Machine-learning estimates, not calculations

crystal	symmetry	system	theory	remark	result
AlAs	F-43m	diffusing Si interstitials, q = +2, zinc-blende	ML-r2SCAN	-	energy barrier for diffusion (excluding formation) 1.23 eV
bixbyite scandium sesquioxide	-	vanadium hopping between interstitial positions, q = +3	estimated r²SCAN	-	migration barrier 2.09 eV
germanium	-	vacancy-assisted Li on Ge sites (with V_Ge) [+1]	ML-estimated r2SCAN	-	migration barrier 1 eV
wurtzite GaN	-	complex of W on the Ga site and a Zn_Ga substitution	ML-HSE06	-	energy gain upon W_Ga(+3) + Zn_Ga(-1) → W_Ga–Zn_Ga(+2) 1.42 eV
α-quartz SiO2	-	first-neighbour pair formed by one As atom in place of a host O atom and S occupying one O site	ML-estimated HSE06	-	reaction energy gain for As_O(+1) + S_O(+1) → As_O–S_O(+2) 1.42 eV
monoclinic HfO2	-	substitutional La on the Hf sublattice next to a Li_Hf substitution	ML-estimated HSE06	-	binding energy of the pair in charge state 0 1.52 eV
hafnon, HfSiO4	-	first-neighbour pair formed by Na at an interstitial site and one N atom in place of a host O atom	estimated HSE06	-	binding energy (positive if they attract) (N_O(+1) + Na_i(+1) → N_O–Na_i(+2)) -0.1 eV
ZrSiO4	I41/amd	Ge_i(0), zircon-type	estimated HSE06	-	hopping barrier for long-range diffusion 0.41 eV
cubic In2O3	-	1NN complex of a vacant O site with a single C atom replacing In	estimated HSE06	-	binding energy for C_In(+1) + v_O(+2) → C_In–v_O(+3) 0.85 eV
InGaZnO4	P2/m	Fe-on-Ga substitution next to Br on the O sublattice, an ordered alloy	ML-estimated HSE06	-	charge-neutral pair binding energy 1.06 eV
wurtzite ZnO	-	nearest-neighbor pair of interstitial K and a Hf_Zn substitution	ML-estimated HSE06	shallow levels aren't counted	+3/+2 transition level relative to the CBM (downward) 0.03 eV
monoclinic ZrO2	P21/c	nearest-neighbour pair of a single Ca atom replacing Zr and W on the Zr sublattice	ML-estimated HSE06	-	binding energy with pair and constituents neutral 5 eV
4H-SiC	-	N_C substitution paired with Pt on the C site	ML-predicted HSE06	-	binding energy of the +3 complex -0.61 eV
monoclinic Ga2O3	-	La_Ga-Se_O complex	ML-predicted HSE06	-	equilibrium binding energy at the conduction band's bottom -0.12 eV
Al2O3	-	Se_O–V_O pair, q = +2, θ-phase	ML-estimated r2SCAN	-	hopping barrier for long-range diffusion 2.56 eV
β-Si3N4	-	Li on Si's site next to a vacancy of Si	ML-predicted HSE06	-	binding energy associated with Li_Si(0) + v_Si(0) → Li_Si–v_Si(0) 2.22 eV
zinc-blende GaAs	-	Hf_Ga-V_As complex	ML-estimated HSE06	shallow levels aren't counted	(+2/0) level measured from the valence band maximum 0.43 eV
wurtzite AlN	-	O atom at an interstitial site beside C on the N site	estimated HSE06	shallow levels aren't counted	position of the +2/+1 level above the VBM 1.28 eV
diamond cubic Si	Fd-3m	F at a site normally held by Si and the V_Si defect on neighbouring sites	ML-HSE06	-	complex binding energy with E_F at the conduction band's bottom 2.75 eV
BeO	P63mc	Cr interstitial in charge state +3, wurtzite	ML-predicted HSE06	-	migration barrier 2.18 eV
GeO2	-	interstitially diffusing Fe in the +1 charge state, α-quartz	ML-estimated HSE06	-	kinetic barrier to long-range diffusion 0.17 eV
Hf0.5Zr0.5O2 in hafnia's polar orthorhombic form, with Hf and Zr in alternate (001) planes	-	Na in place of one Zr atom paired with Si replacing a Zr atom	ML-predicted HSE06	shallow levels aren't counted	-1/-3 transition level relative to the CBM (downward) 3.73 eV
C54 TiSi2	-	La_Ti-V_Ti pair	surrogate r2SCAN	-	hopping barrier for long-range diffusion 3.91 eV
CdTe	F-43m	Mn(Cd) diffusing via V(Cd) in the 0 charge state, zinc-blende	ML-estimated r2SCAN	-	energy barrier for diffusion (excluding formation) 1.42 eV